rhombohedral NiBi4 (space group R-3m) by ML-r2SCAN+rVV10 → elastic stiffness C12 34 GPa
monoclinic K2Pt(NO2)4F2 (space group P2_1/c) by ML-r2SCAN meta-GGA → elastic stiffness C12 14 GPa